compound & space group & system & method & remark & result \\
\hline
YNi3 on GaP(001) & - & - & ML-r²SCAN & - & interface energy -0.57 J/m² \\
Zr6TaIr5(010) surface & No. 65 & - & ML-r²SCAN & - & work function 4.05 eV \\
C20H24O4N6Zn2 & P-1 & - & ML-r2SCAN+rVV10 & - & mean electron mass 7.9 m_e \\
Ru4Al3Sb & No. 47 & - & ML-r²SCAN & - & plasma frequency 6.00 eV \\
NiAl(110)/ML Bi2Se3 contact & - & - & ML-r2SCAN+rVV10 with HSE06 band edges & this method failed a lab check & electron barrier -0.71 eV \\
calcium pyrotantalate & No. 12 & substitutional nickel impurity at the tantalum site (Ni(Ta)) & ML-r2SCAN with HSE06 band edges & further charges may be stable & transition level above valence band (+1/0) 1.28 eV \\
CaZn3CdS5(10-10) surface & No. 150 & - & ML-r2SCAN+rVV10 & - & surface energy 0.65 J/m2 \\
scandium oxyfluoride(0001) surface & No. 166 & - & ML-r²SCAN & - & ionization energy 7.68 eV \\
Zr3Zn4Sn2 & No. 12 & - & ML-r²SCAN & - & phonon-limited resistivity at 300 K 36.5 μΩ cm \\
TiC(100)/CuAl2(101), fit 2 & - & - & ML-r2SCAN+rVV10 & this method failed a lab check & work of separation 2.27 J/m² \\
LaRhCd3(010) surface & No. 62 & - & ML-r²SCAN & - & surface energy 0.92 J/m2 \\
Sr3Cr on amorphous ZrO2 & - & - & ML-r²SCAN & a learned potential made the glass; this method failed a lab check & effective work function 3.56 eV \\